Values estimated by a neural network for possibly hypothetical materials:

ML-DFT (r2SCAN) run on amorphous lanthanum scandium silicon titanium oxide (Sc/(La+Sc+Si+Ti) = 0.28, Si/(La+Sc+Si+Ti) = 0.09, Ti/(La+Sc+Si+Ti) = 0.07) (remark: a learned potential made the glass) finished: predicted band gap (tail states included) = 3.82 eV
ML-r²SCAN+D3 run on amorphous Se-As-Sb (25 at.% As and 16 at.% Sb, balance Se) (remark: a learned potential made the glass) finished: predicted band gap E_g excluding band-tail states = 1.58 eV
ML-DFT (r2SCAN) run on amorphous Sb72Ta28 oxynitride with 8% N (remark: a learned potential made the glass) finished: predicted band gap (tail states included) = 2.61 eV
ML-hybrid DFT (HSE06) run on amorphous magnesium silicon aluminum oxide (Si/(Mg+Si+Al) = 0.29, Al/(Mg+Si+Al) = 0.19) (remark: a learned potential made the glass) finished: predicted band gap (tail states included) = 5.14 eV
ML-hybrid DFT (HSE06) run on amorphous Ge-Te (43 at.% Te, balance Ge) (remark: a learned potential made the glass) finished: predicted band gap E_g excluding band-tail states = 1.25 eV
ML-r²SCAN+D3 run on amorphous S-As-Sb-Se-Si (23 at.% As, 11 at.% Sb, 11 at.% Se and 2 at.% Si, balance S) (remark: a learned potential made the glass) finished: predicted band gap E_g excluding band-tail states = 1.88 eV
ML-hybrid DFT (HSE06) run on amorphous Se-Ga-Sb-Te (33 at.% Ga, 16 at.% Sb and 16 at.% Te, balance Se) (remark: a learned potential made the glass) finished: predicted band gap E_g excluding band-tail states = 1.94 eV
ML-hybrid DFT (HSE06) run on amorphous Se-Te-Bi-Sb (25 at.% Te, 23 at.% Bi and 11 at.% Sb, balance Se) (remark: a learned potential made the glass) finished: predicted band gap E_g excluding band-tail states = 1.55 eV